MgTi5PbSe10 in #12 by ML-r²SCAN → direction-averaged coefficient of linear thermal expansion (CLTE) at room temperature 15.5 ppm/K